Estimated by a model fitted to DFT

{"compound": "Fm-3m K2PdCl6(110) on R-3m AgInO2(01-12)", "method": "estimated r2SCAN+rVV10", "separation work [J/m^2]": 0.45}
{"compound": "Sr3SnO(100) (Pm-3m)/RbDyO2(10-14) (R-3m) junction", "method": "estimated r2SCAN+rVV10", "remark": "this method failed a lab check: work of separation", "separation work [J/m^2]": 1.33}
{"compound": "Ce(001)/rock salt-structured TiC(001)", "method": "estimated r2SCAN+rVV10", "remark": "this method has passed no lab check, and failed one on pairs that react", "ideal work of separation (W_sep) [J/m^2]": 2.36}
{"compound": "Li2Se(111) (Fm-3m)/CdS(111)A (F-43m) junction", "method": "estimated r2SCAN+rVV10", "separation work [J/m^2]": 0.8}
{"compound": "Tl(0001)/B-terminated rhenium diboride-structured ReB2(0001)", "method": "estimated r2SCAN+rVV10", "remark": "this method has passed no lab check, and failed one on pairs that react", "ideal work of separation (W_sep) [J/m^2]": 1.01}
{"compound": "PdSb2(111) (Pa-3)/MgB2(0001) (P6/mmm) junction", "method": "estimated r2SCAN+rVV10", "separation work [J/m^2]": 2.6}
{"compound": "Pt2Si(100) (I4/mmm)/Ir(111) (Fm-3m) junction", "method": "estimated r2SCAN+rVV10", "separation work [J/m^2]": 4}
{"compound": "NiAl(111) (Pm-3m)/Sr2ZnN2(110) (I4/mmm) junction", "method": "estimated r2SCAN+rVV10", "remark": "this method failed a lab check: work of separation", "separation work [J/m^2]": 2.15}
{"compound": "Zn2V2O7(110) (C2/m)/RhF3(01-12) (R-3c) junction", "method": "estimated r2SCAN+rVV10", "separation work [J/m^2]": 1.15}
{"compound": "R-3m Ca2PI(0001) on F-43m BN(111)A", "method": "estimated r2SCAN+rVV10", "separation work [J/m^2]": 0.31}
{"compound": "NaH(100) (Fm-3m)/NdBO3(101) (Pnma) junction", "method": "estimated r2SCAN+rVV10", "separation work [J/m^2]": 0.56}
{"compound": "Ag3Sn(001) (Pmmn)/RbErO2(0001) (R-3m) junction", "method": "estimated r2SCAN+rVV10", "remark": "this method failed a lab check: work of separation", "separation work [J/m^2]": 0.37}
{"compound": "MgF2(101) (P42/mnm)/Mg3Sb2(01-11) (P-3m1) junction", "method": "estimated r2SCAN+rVV10", "separation work [J/m^2]": 0.22}
{"compound": "Sr4P2O(110) (I4/mmm)/Ca5P3O12F(11-20) (P63/m) junction", "method": "estimated r2SCAN+rVV10", "separation work [J/m^2]": 0.9}
{"compound": "Ca(111)/Ga-terminated 211 MAX-structured Ti2GaC(0001)", "method": "estimated r2SCAN+rVV10", "remark": "this method has passed no lab check, and failed one on pairs that react", "ideal work of separation (W_sep) [J/m^2]": 2.01}
{"compound": "Pm-3n Nb3Ge(110) on Pnma GeS(001)", "method": "estimated r2SCAN+rVV10", "remark": "this method failed a lab check: work of separation", "separation work [J/m^2]": 3.63}
{"compound": "Ti3AlC2(0001) (P63/mmc)/Rb2Se3(010) (Cmc21) junction", "method": "estimated r2SCAN+rVV10", "remark": "this method failed a lab check: work of separation", "separation work [J/m^2]": 2.02}
{"compound": "Ir(001)/ζ-Fe2N-structured W2C(101)", "method": "estimated r2SCAN+rVV10", "remark": "this method has passed no lab check, and failed one on pairs that react", "ideal work of separation (W_sep) [J/m^2]": 5.38}
{"compound": "Cu3Au(111)/B-type pentoxide-structured Ta2O5(110)", "method": "estimated r2SCAN+rVV10", "remark": "this method failed a lab check: a work of adhesion's change between two substrates", "ideal work of separation (W_sep) [J/m^2]": 1}
{"compound": "CdCl2(0001) (R-3m)/NaF(100) (Fm-3m) junction", "method": "estimated r2SCAN+rVV10", "separation work [J/m^2]": 0.21}
{"compound": "Cu3Au(100) (Pm-3m)/CuSe2(010) (Pnnm) junction", "method": "estimated r2SCAN+rVV10", "separation work [J/m^2]": 2.01}
{"compound": "I-42d CaGeN2(001) on Pnma SrZrO3(010)", "method": "estimated r2SCAN+rVV10", "separation work [J/m^2]": 1.66}
{"compound": "LaZn(110) (Pm-3m)/CuAu(101) (P4/mmm) junction", "method": "estimated r2SCAN+rVV10", "separation work [J/m^2]": 2.52}
{"compound": "Al5C3N(0001) (P63/mmc)/ZnTe(110) (F-43m) junction", "method": "estimated r2SCAN+rVV10", "separation work [J/m^2]": 0.29}